Estimates for ideal, clean interfaces

formula	theory	remark	work of separation [J m-2]
InBi(102) (P4/nmm) on a BaAg5(11-21) (P6/mmm) substrate	estimated r2SCAN+rVV10	-	1.3
Ac(111) (Fm-3m) on a ZrIr3(110) (Pm-3m) substrate	estimated r2SCAN+rVV10	-	4.2
TiIr3(100) (Pm-3m) on a Bi4Ge3O12(100) (I-43d) substrate	estimated r2SCAN+rVV10	this method failed a lab check: work of separation	2.1
Mo(110) on top of IrSi(011) (MnP type)	estimated r2SCAN+rVV10	this method has passed no lab check, and failed one on pairs that react	4.2
TiH2(112) (I4/mmm) on a BaAg5(10-10) (P6/mmm) substrate	estimated r2SCAN+rVV10	-	1.6
VB2(10-11) (P6/mmm) on a Ti8C5(0001) (R-3m) substrate	estimated r2SCAN+rVV10	-	4.7
Ti3SiC2(0001) (P6_3/mmc) on a Na2S(110) (Fm-3m) substrate	estimated r2SCAN+rVV10	this method failed a lab check: work of separation	1.5
HfIr3(100) (Pm-3m) on an YSi2(10-10) (P6/mmm) substrate	estimated r2SCAN+rVV10	-	6.7
P21/m Ta2Se3(10-1) on Fm-3m YN(100)	estimated r2SCAN+rVV10	this method failed a lab check: work of separation	0.8
Fm-3m La(100) on R-3c LaCuO3(01-12)	estimated r2SCAN+rVV10	-	7
AgGaSe2(101) (I-42d) on a LiAlSi(110) (F-43m) substrate	estimated r2SCAN+rVV10	-	1
BiNbO4(010) (Pnna) on a LaRhO3(110) (Pnma) substrate	estimated r2SCAN+rVV10	-	1.3